Note: every value here is a machine-learned estimate of the named method's result; none was calculated or measured. Some random noise has been added.

Question: For Ti on the Al sublattice with an extra Co atom between lattice sites as its nearest neighbour in AlN (P63mc), what is the defect-pair binding energy (all species neutral, positive for attraction) in ML-predicted HSE06? Answer: about 0.7 eV.
Note that the ML-predicted HSE06 defect-pair binding energy (all species neutral, positive for attraction) for zinc-blende ZnTe containing Y at a site normally held by Zn and Y on the Zn sublattice as nearest neighbours is 0.4 eV.
ML-predicted r2SCAN puts the interface segregation energy (referenced to the dopant inside the semiconductor, negative if the best interface site attracts it) for the F interstitial at the interface between Ta3Sn (relaxed from COD 4123983) and Si(111) (remark: an idealized interface) at -1.11 eV.
System: S substituting for Te and an interstitial W atom side by side in zinc-blende CdTe; functional: ML-predicted HSE06; binding energy (drop in energy from two distant neutral defects to one neutral pair): about 0.89 eV.
This section concerns interstitial Cr at the interface between Ca5Ge3 and Si(001) (remark: an idealized interface), whose solute segregation energy (energy with the dopant at its preferred interface site less that with it in the semiconductor) in ML-predicted r2SCAN is -1.3 eV.
ML-predicted r2SCAN+rVV10 puts the relaxed work of separation (cost per unit area of detaching the film, with the impurity on the more favourable face) for the Bi(0001)/V-ended 211 MAX-type V2AlC(0001) interface after the addition of C impurities at 1.3e15 cm⁻² (remark: this method has passed no lab check, and failed one on pairs that react) at about 0.36 J/m2.
For the Se-on-O substitution and a single Ca atom replacing In on neighbouring sites in In2O3 (Ia-3), the pair stabilization energy (energy saved by combining two neutral defects into a neutral complex) expected from ML-predicted HSE06 is 0.51 eV.
For reference, the ML-predicted HSE06 pair binding energy (neutral charge states, negative if unbound) for W at a site normally held by Hf directly beside Ag at an interstitial site in HfO2 (Pca21) is 3.79 eV.
For a complex of F occupying one O site and an interstitial C atom at nearest-neighbour separation in TiO2 (I41/amd), the pair binding energy (energy of the isolated neutral defects minus that of the neutral pair) at the ML-predicted HSE06 level of theory is about 1.8 eV.
Q: What is the ML-predicted HSE06 pair dissociation energy (energy needed to split the neutral pair into isolated neutral defects) for the Br_Ge substitutional defect with Nb on a host lattice site as its nearest neighbour in germanium? A: 1.9 eV.
Within ML-predicted HSE06, the incremental interstitial binding energy for a vacant site bordered by one B in substitutional positions in Ge after capturing interstitial Nb (remark: all defects neutral) comes to about 3.63 eV.
We report the ML-predicted HSE06 capture energy (drop in energy on adding one neutral interstitial to the neutral cluster) for the Ag interstitial held at a monovacancy with four Sn substituted in its first shell in Si as 1.6 eV.
The ML-predicted r2SCAN number for the best-site segregation energy of an interstitial Sc atom sitting between the amorphous Y0.6B0.4O1.5 film and the Si(001) surface (remark: an idealized interface; a learned potential made the glass) is -2.0 eV.
ML-predicted r2SCAN predicts the interfacial work of separation for RuAl(110)/β-YF3-type YF3(111) with 1.3e15 F atoms per square centimetre between film and substrate (remark: not checked against measurements) to be 0.3 J/m².
